Surrogate-model predictions for materials that may not exist.

monoclinic Ce₂La₂Cs₃Fr₃H₁₈ in No. 10 (at 300 K) was studied in ML-r²SCAN+U+rVV10, where its monoisotopic lattice thermal conductivity equals 1.73 W/m·K.

tetragonal SnBa₂S₄ in No. 82 (temperature: 300) was studied in ML-r2SCAN, where its isotopically pure average lattice thermal conductivity at 300 K (r2SCAN, BTE) equals 0.83 W/m·K.

Within ML-r2SCAN, orthorhombic InHo₃O₆ in No. 36 is found to have an isotopically pure average lattice thermal conductivity at 300 K (r2SCAN, BTE) of 4.0 W/m·K.

Within ML-r2SCAN, Sm4PdO7 in P-1 (temperature: 300) is found to have an isotopically pure average lattice thermal conductivity at 300 K (r2SCAN, BTE) of 3.7 W/m·K.

Within ML-r²SCAN+rVV10, triclinic AuSm₂CsSe₄ in No. 2 (at 300 K) is found to have a monoisotopic lattice thermal conductivity of 0.96 W/m·K.

monoclinic U₂SrS₅ in No. 14 (at 300 K) was studied in ML-r2SCAN, where its monoisotopic lattice thermal conductivity equals 1.59 W/m·K.

Within ML-r²SCAN+rVV10, orthorhombic Cd₉YCsPo₂Te₉ in No. 16 is found to have an isotopically pure average lattice thermal conductivity at 300 K (r2SCAN, BTE) of 0.56 W/m·K.

V2In5Fe3Te5S30 in Fmm2 (at 300 K) was studied in ML-r²SCAN+U, where its monoisotopic lattice thermal conductivity equals 1.11 W/m·K.

Within ML-r2SCAN, trigonal AlLaAg₂O₄ in No. 164 is found to have an isotopically pure average lattice thermal conductivity at 300 K (r2SCAN, BTE) of 4.6 W/m·K.

Within ML-r2SCAN, cubic VCu₃S₄ in No. 215 (at 300 K) is found to have a monoisotopic lattice thermal conductivity of 9.2 W/m·K.

Within ML-r²SCAN+U, Li2NbNi3O7 in C2/m (at 300 K) is found to have a monoisotopic lattice thermal conductivity of 5.0 W/m·K.

rhombohedral BiTlTe₂ in No. 166 (at 300 K) was studied in ML-r²SCAN+rVV10, where its monoisotopic lattice thermal conductivity equals 0.98 W/m·K.